Estimated by a model fitted to DFT

Compound & Space group & System & Theory & Remark & Result \\
\hline
monoclinic HfO2 & P21/c & Ta on Hf's site next to Ti on Hf's site & ML-HSE06 & shallow levels aren't counted & transition level ε(+/0) measured from the VBM 3.48 eV \\
α-aluminium oxide & R-3c & complex formed by a strontium-for-aluminum substitution and a strontium-for-aluminum substitution & ML-estimated HSE06 & - & pairing energy (> 0 is attractive) for Fermi energy at the valence band edge 0.31 eV \\
4H-SiC & P63mc & Ta on C's site next to interstitial F & surrogate HSE06 & - & pairing energy (> 0 is attractive) for Fermi energy at mid-gap 1.35 eV \\